A fitted model's guesses for materials that may not exist

crystal, space group, case, functional, remark, result
ZrTi electrode on Al₂O₃, -, -, ML-r2SCAN, a learned potential made the glass, unrelaxed work of separation 3.97 J/m²
MoTi₃N₄, Amm2, -, ML-r2SCAN, -, bulk modulus 309 GPa
CoAl(110) in contact with ZnO(101̄0), -, -, ML-r2SCAN+rVV10 with HSE06 band edges, -, electron barrier -0.05 eV
AlInZn₄As₂Se₄, C2, (101̄) face, an ML model of the study of adsorption in HSE06 (starting from r2SCAN's structures), -, adsorption energy of O by HSE06 0.82 eV
BiSbSe₄, I4₁/acd, (001) face, ML-r2SCAN+rVV10, -, surface energy 0.23 J/m2
LaAuSe₂O₆, C2/c, -, ML-r2SCAN, -, mean electron effective mass 1.95 m_e
SnCuCd, F4̄3m, -, ML-r2SCAN, -, predicted band gap 0.00 eV
Ru(0001)/PdSe₂ monolayer, -, -, ML-r2SCAN+rVV10, -, unrelaxed work of separation 3.44 J/m²
amorphous Al94Ti6 oxynitride with 27% N, -, -, ML-r2SCAN+rVV10, a learned potential made the glass, Young's modulus 180 GPa
P6₃/mmc MoS₂(0001)/Pm3̄m K₃AuO(110) heterojunction, -, -, ML-r2SCAN+rVV10 with HSE06 band edges, -, valence offset (film less substrate) -0.65 eV
tantalum monoarsenide, I4₁md, "neutral V(Ta) defect, Ta-rich growth conditions", ML-r2SCAN, -, formation energy 3.17 eV
Cs₃Rb₂O₈, C2/m, (101) face, ML-r2SCAN+rVV10, -, surface energy 0.26 J/m2